Estimates from a network trained on simulations for known or invented materials (not first-principles results):

According to ML-r2SCAN meta-GGA, Cu2 Mn1 Os1 (P6/mmm) has a resistivity ρ at 300 K of 24.1 micro-ohm cm.

At the ML-r2SCAN+rVV10 level, the Ca1 In2(21-30) surface (P6/mmm) shows a work function Φ of 3.74 eV.